Surrogate-model predictions for possibly hypothetical materials (not first-principles results)

With ML-r2SCAN+rVV10, we obtain for Ru5Si3 (010) on a Ba4Ta2O9 (0001) substrate (remark: this method failed a lab check) a W_sep of 0.73 J/m^2. With ML-r2SCAN+rVV10 with HSE06 band edges, we obtain for monolayer SnSe on Ga(010) (remark: this method failed a lab check) an n-type Schottky barrier of 0.71 eV. With ML-r2SCAN, over all directions, we obtain for LiBaGaAs2 (C2/m) a m_e* of 0.29 m₀. Calculations on monoclinic Ba2BiTaO6 with ML-HSE06 yield an estimated VBM–CBM gap of 3.39 eV. Calculations on Zn2Cd2TeS3 (P4/mmm) with ML-evGW0 yield an estimated VBM–CBM gap of 1.66 eV. With ML-r2SCAN+U, we obtain for LaIn3Cu2B4SO17 (R32) an effective mass of a hole (m*_h) of 8.3 m₀. With ML-r2SCAN, we obtain for Ru in an hcp Co matrix (T = 650 K) a free energy of solute segregation to grain boundaries of -0.20 eV. With ML-HSE06 + SOC, we obtain for the interface of InxGa1−xAs (x = 0.625) with In0.4375Al0.1875Ga0.375As0.4375Sb0.5625 on a (001) GaSb substrate (remark: this method failed a lab check) a conduction band discontinuity ΔE_c (positive if higher in In0.4375Al0.1875Ga0.375As0.4375Sb0.5625) of 0.58 eV.